Estimated by a model fitted to DFT

With estimated HSE06, we obtain for Cl on O's site next to interstitial Cr in monoclinic ZrO2 (P21/c) a binding energy for E_F pinned at mid-gap of -0.16 eV.

With ML-HSE06, we obtain for a complex of substitutional O on the C sublattice and interstitial F in diamond (C) a binding energy for O_C(+1) + F_i(-1) → O_C–F_i(0) of 3.76 eV.

Calculations on a complex of the Hf-on-In substitution and a vacancy on the As sublattice at nearest-neighbour separation in In0.5Ga0.5As, with In and Ga in alternate (001) planes (the real alloy is mostly random) with ML-predicted HSE06 yield a binding energy evaluated at the conduction band's bottom of -0.02 eV.

With ML-estimated HSE06, we obtain for N on O's site next to a vacancy of Si in α-quartz SiO2 a binding energy (positive if they attract) (N_O(+1) + v_Si(0) → N_O–v_Si(+1)) of 4.84 eV.

With estimated HSE06, we obtain for a Ti atom occupying a Hf site beside substitutional Ag on the Si sublattice in hafnon (HfSiO4) an association energy for Ag_Si(0) + Ti_Hf(0) → Ag_Si–Ti_Hf(0) of 0.68 eV.

Calculations on B on the Si sublattice as a nearest neighbour of the O_Ge substitutional defect in zinc-blende SiGe (F-43m) (an ordered alloy) with ML-estimated HSE06 yield an association energy for B_Si(-1) + O_Ge(+2) → B_Si–O_Ge(+1) of 1.06 eV.

With ML-estimated HSE06, we obtain for a complex of Sn on the Hf site and an extra, interstitial C atom in monoclinic HfO2 a stabilization energy of the pair in Sn_Hf(0) + C_i(0) → Sn_Hf–C_i(0) of 0.42 eV.

Calculations on Cl on S's site next to Ga on Zn's site in zinc-blende ZnS (F-43m) with estimated HSE06 yield a binding energy of the complex formed via Cl_S(+1) + Ga_Zn(-1) → Cl_S–Ga_Zn(0) of 1.02 eV.